Machine-learning estimates, not calculations

Pm-3m HoRh(110) on P21/m TaSe3(001) | surrogate r2SCAN+rVV10 | ideal work of separation: 2.14 J/m²
B2 TiRe(100) on rutile RuO2(101) | surrogate r2SCAN+rVV10 | ideal work of separation: 4.42 J/m²
P42/n Zr3Si(100) on Fm-3m Ca(100) | surrogate r2SCAN+rVV10 | ideal work of separation: 1.81 J/m²
Cmcm TaB(010) on Cmce CoGe2(110) | surrogate r2SCAN+rVV10 | ideal work of separation: 4.76 J/m²